Estimates, from a fitted model

Moreover, MnSb0.02P1.98 has an ML-estimated linear thermal expansion coefficient of 5.6 ppm/°C.